Estimated by a model fitted to DFT

Formula; Theory; Remark; Separation work [J m⁻²]
NiSi(001) [Pnma]/BaBr2(001) [Pnma]; estimated r2SCAN+rVV10; this method failed a lab check: work of separation; 0.53
ZrMo2(111) [Fd-3m]/C(0001) [P63/mmc]; estimated r2SCAN+rVV10; -; 1.22
BaAg2(112) [Imma]/CoPt(001) [P4/mmm]; estimated r2SCAN+rVV10; -; 2.44
ThIr5(11-21) [P6/mmm]/Ag(100) [Fm-3m]; estimated r2SCAN+rVV10; -; 2.77
Nb(110) [Im-3m]/LaSeF(0001) [P63/mmc]; estimated r2SCAN+rVV10; this method failed a lab check: work of separation; 0.99
Na(110) [Im-3m]/LaSeF(10-12) [P63/mmc]; estimated r2SCAN+rVV10; this method failed a lab check: work of separation; 0.74
PtSi(011) [Pnma]/BaNiO3(10-10) [P63/mmc]; estimated r2SCAN+rVV10; this method failed a lab check: work of separation; 2.19
SrZnO2(100) [Pnma]/YOF(0001) [R-3m]; estimated r2SCAN+rVV10; -; 0.44
Fm-3m Pb(100) on Cmc21 Bi2GeO5(100); estimated r2SCAN+rVV10; this method failed a lab check: work of separation; 0.46
Immm Nb3B4(101) on P63/mcm Zr5Al3C(10-10); estimated r2SCAN+rVV10; -; 4.29
Pd2Ge(10-10) [P-62m]/SrTl(110) [Pm-3m]; estimated r2SCAN+rVV10; -; 2.26
Nb(110) [Im-3m]/TiSe2(0001) [P-3m1]; estimated r2SCAN+rVV10; -; 2.29